Surrogate-model predictions for materials that may not exist (not calculations):

I-42m Cu2HgGeS4(110) on F-43m GaAs(110) was studied in ML-r²SCAN+rVV10 with HSE06 band edges, where its barrier height for holes going from the film to the substrate equals -0.5 eV.

the BiSe2 (10-1)/SrF2 (111) interface was studied in ML-r²SCAN+rVV10 with HSE06 band edges, where its barrier height for holes going from the film to the substrate equals 4.4 eV.

Within ML-r²SCAN+rVV10 with HSE06 band edges, Fddd Sc2Te3(001) on P3121 Te(10-10) is found to have a barrier height for holes going from the film to the substrate of 0.1 eV.

Within ML-r²SCAN+rVV10 with HSE06 band edges, the PbZrO3 (001)/Sc2O3 (110) interface is found to have a barrier height for holes going from the film to the substrate of 0.9 eV.

Within ML-r²SCAN+rVV10 with HSE06 band edges, the BaTe2 (101)/CsS (101) interface is found to have a barrier height for holes going from the film to the substrate of 1.0 eV.

the TbN (100)/AgInS2 (101) interface was studied in ML-r²SCAN+rVV10 with HSE06 band edges (remark: 4f levels left out), where its barrier height for holes going from the film to the substrate equals 0.8 eV.

Within ML-r²SCAN+rVV10 with HSE06 band edges, Fm-3m HfO2(110) on Fm-3m PbS(100) is found to have a barrier height for holes going from the film to the substrate of -2.6 eV.

Within ML-r²SCAN+rVV10 with HSE06 band edges, the ZnTe (110)/BaZrO3 (100) interface, coincidence cell 2 is found to have a barrier height for holes going from the film to the substrate of 2.1 eV.

Within ML-r²SCAN+rVV10 with HSE06 band edges, F-43m SiC(110) on Fm-3m GeTe(100) is found to have a barrier height for holes going from the film to the substrate of -1.8 eV.

the Cs2S (100)/RbPrO2 (10-14) (R-3m) interface was studied in ML-r²SCAN+rVV10 with HSE06 band edges (remark: 4f levels left out), where its barrier height for holes going from the film to the substrate equals 0.8 eV.

the MgAl2Se4 (0001)/Rb2Se (111) interface was studied in ML-r²SCAN+rVV10 with HSE06 band edges, where its barrier height for holes going from the film to the substrate equals -1.2 eV.

the Li2O (111)/tetragonal PbTiO3 (100) interface was studied in ML-r²SCAN+rVV10 with HSE06 band edges, where its barrier height for holes going from the film to the substrate equals -0.6 eV.

Within ML-r²SCAN+rVV10 with HSE06 band edges, the Zn2SnO4 (100) [spinel (110)]/WS2 (0001) interface is found to have a barrier height for holes going from the film to the substrate of -1.3 eV.

Within ML-r²SCAN+rVV10 with HSE06 band edges, the BAs (110)/SrIn2O4 (001) interface, coincidence cell 3 is found to have a barrier height for holes going from the film to the substrate of 3.1 eV.

the NaBr (100)/CaO2 (001) interface was studied in ML-r²SCAN+rVV10 with HSE06 band edges, where its barrier height for holes going from the film to the substrate equals -0.3 eV.

Within ML-r²SCAN+rVV10 with HSE06 band edges, the YN (100)/Cu2ZnGeSe4 (001) interface is found to have a barrier height for holes going from the film to the substrate of -0.1 eV.

the BaSe (100)/BiGaO3 (100) interface, coincidence cell 3 was studied in ML-r²SCAN+rVV10 with HSE06 band edges, where its barrier height for holes going from the film to the substrate equals 1.2 eV.

Within ML-r²SCAN+rVV10 with HSE06 band edges, Pm-3m Sr3BiN(110) on Fd-3m Gd2Sn2O7(110) (remark: 4f levels left out) is found to have a barrier height for holes going from the film to the substrate of 3.6 eV.

Within ML-r²SCAN+rVV10 with HSE06 band edges, the KI (110)/TiNiSn (110) interface is found to have a barrier height for holes going from the film to the substrate of -3.2 eV.

Within ML-r²SCAN+rVV10 with HSE06 band edges, Fm-3m BaS(100) on Pnma SrCaSn(100) is found to have a barrier height for holes going from the film to the substrate of -2.9 eV.

Within ML-r²SCAN+rVV10 with HSE06 band edges, Fm-3m SnTe(100) on R-3m Bi2Te2S(0001), fit 2 is found to have a barrier height for holes going from the film to the substrate of 1.2 eV.

Pmc21 ScAlN2(010) [wurtzite (10-10)] on Fm-3m PbS(100) was studied in ML-r²SCAN+rVV10 with HSE06 band edges, where its barrier height for holes going from the film to the substrate equals -1.3 eV.

the PtF4 (010)/CaO (100) interface was studied in ML-r²SCAN+rVV10 with HSE06 band edges, where its barrier height for holes going from the film to the substrate equals -1.2 eV.

the GeSe (001)/TmOI (001) interface was studied in ML-r²SCAN+rVV10 with HSE06 band edges (remark: 4f levels left out), where its barrier height for holes going from the film to the substrate equals 1.8 eV.

Within ML-r²SCAN+rVV10 with HSE06 band edges, Pbam PbZrO3(001) on Fm-3m GeTe(100) is found to have a barrier height for holes going from the film to the substrate of -2.7 eV.

Within ML-r²SCAN+rVV10 with HSE06 band edges, the MgS (100)/hexagonal CdSe (10-10) interface, coincidence cell 2 is found to have a barrier height for holes going from the film to the substrate of -0.5 eV.

Within ML-r²SCAN+rVV10 with HSE06 band edges, the TiS3 (001)/LaYO3 (100) interface is found to have a barrier height for holes going from the film to the substrate of 0.7 eV.

Within ML-r²SCAN+rVV10 with HSE06 band edges, P63/mmc WS2(0001) on R-3c GaBO3(10-11) is found to have a barrier height for holes going from the film to the substrate of 3.5 eV.

the AlN (10-10)/cubic CdSe (110) interface was studied in ML-r²SCAN+rVV10 with HSE06 band edges, where its barrier height for holes going from the film to the substrate equals -1.1 eV.

the SiGe (110)/TlCl (110) interface was studied in ML-r²SCAN+rVV10 with HSE06 band edges, where its barrier height for holes going from the film to the substrate equals 2.1 eV.

the BaCl2 (101)/WS2 (0001) interface, coincidence cell 2 was studied in ML-r²SCAN+rVV10 with HSE06 band edges, where its barrier height for holes going from the film to the substrate equals -2.5 eV.

F-43m CdS(110) on I-4 Cu2ZnSnS4(100) was studied in ML-r²SCAN+rVV10 with HSE06 band edges, where its barrier height for holes going from the film to the substrate equals -0.9 eV.